Machine-learning estimates, not calculations

[ML-predicted r2SCAN+rVV10] B2 TbZn (110) deposited on orthorhombic K2PtS2 (011) (remark: this method failed a lab check: work of separation): work of separation W_sep = 0.97 J/m^2
[ML-predicted r2SCAN+rVV10] orthorhombic CaH2 (100) deposited on monoclinic InTaO4 (11-1): work of separation W_sep = 1.75 J/m^2
[ML-predicted r2SCAN+rVV10] hexagonal Zr (0001) deposited on orthorhombic Sb2S3 (100) (remark: this method failed a lab check: work of separation): work of separation W_sep = 3.33 J/m^2
[ML-predicted r2SCAN+rVV10] NiAl (110) bonded to ilmenite-structured MgTiO3 (0001) (remark: this method failed a lab check: a work of adhesion's change between two substrates): work of separation W_sep = 0.71 J/m^2
[ML-predicted r2SCAN+rVV10] cubic ZrC (100) deposited on cubic TiC (100): work of separation W_sep = 2.04 J/m^2
[ML-predicted r2SCAN+rVV10] Fm-3m MgS(100) on Ama2 Sr2GeSe4(100): work of separation W_sep = 0.37 J/m^2
[ML-predicted r2SCAN+rVV10] B1 NdTe (100) deposited on tetragonal BPO4 (100) (remark: this method failed a lab check: work of separation): work of separation W_sep = 0.61 J/m^2
[ML-predicted r2SCAN+rVV10] rhombohedral Bi (01-12) deposited on orthorhombic ScAlN2 (100) [wurtzite (11-20)] (remark: this method failed a lab check: work of separation): work of separation W_sep = 0.78 J/m^2
[ML-predicted r2SCAN+rVV10] Cmc21 MoP2(021) on Fm-3m TaN(100): work of separation W_sep = 2.41 J/m^2
[ML-predicted r2SCAN+rVV10] Pm-3m TmAu(100) on I4/mmm ZrAl3(001): work of separation W_sep = 2.82 J/m^2
[ML-predicted r2SCAN+rVV10] C15 PrPt2 (111) deposited on hexagonal Ru (10-11): work of separation W_sep = 4.16 J/m^2
[ML-predicted r2SCAN+rVV10] hexagonal NiSb (10-10) deposited on B35 CoSn (20-21): work of separation W_sep = 1.56 J/m^2
[ML-predicted r2SCAN+rVV10] cubic CuCl (100) deposited on B1 KF (100): work of separation W_sep = 0.37 J/m^2
[ML-predicted r2SCAN+rVV10] rhombohedral LiPb (11-20) deposited on tetragonal Mn3Ga (001): work of separation W_sep = 1.86 J/m^2
[ML-predicted r2SCAN+rVV10] hexagonal Tc (10-11) deposited on cubic Co2MnSi (110): work of separation W_sep = 4.94 J/m^2
[ML-predicted r2SCAN+rVV10] Li (110) bonded to Sr-terminated cubic perovskite-structured SrVO3 (001) (remark: this method has passed no lab check, and failed one on pairs that react): work of separation W_sep = 0.9 J/m^2
[ML-predicted r2SCAN+rVV10] cubic HfRu (100) deposited on hexagonal AuSn (10-11): work of separation W_sep = 3.93 J/m^2
[ML-predicted r2SCAN+rVV10] tetragonal Co2B (101) deposited on cubic Ca (111): work of separation W_sep = 2.69 J/m^2
[ML-predicted r2SCAN+rVV10] orthorhombic InI (010) deposited on trirutile MgSb2O6 (100): work of separation W_sep = 0.54 J/m^2
[ML-predicted r2SCAN+rVV10] orthorhombic Pd3S (001) deposited on tetragonal MoO2 (100): work of separation W_sep = 1.08 J/m^2
[ML-predicted r2SCAN+rVV10] hexagonal Mg (0001) deposited on monoclinic MoO2 (10-1): work of separation W_sep = 2.22 J/m^2
[ML-predicted r2SCAN+rVV10] cubic AcH2 (110) deposited on γ-Mg2GeO4 (110) (remark: this method failed a lab check: work of separation): work of separation W_sep = 2.47 J/m^2
[ML-predicted r2SCAN+rVV10] α-Ti2Se (010) deposited on half-Heusler NbFeSb (110) (remark: this method failed a lab check: work of separation): work of separation W_sep = 2.59 J/m^2
[ML-predicted r2SCAN+rVV10] orthorhombic ZrPtGe (001) deposited on hexagonal PtSn (10-11): work of separation W_sep = 3.08 J/m^2